{"formula": "Ga4MgSnTe8", "sg": "C2, No. 5", "xc": "ML-PBE0", "estimated energy gap including spin-orbit interaction [eV]": 1.4}
{"formula": "BeO6Ta2", "sg": "Pbam, No. 55", "xc": "ML-GW (G₀W₀@r²SCAN)", "estimated energy gap including spin-orbit interaction [eV]": 4.9}
{"formula": "PScSe3", "sg": "P21/c, No. 14", "xc": "ML-HSE06", "estimated energy gap including spin-orbit interaction [eV]": 2.0}
{"formula": "GeNa4Te4", "sg": "P-421c, No. 114", "xc": "ML-HSE06", "estimated energy gap including spin-orbit interaction [eV]": 1.2}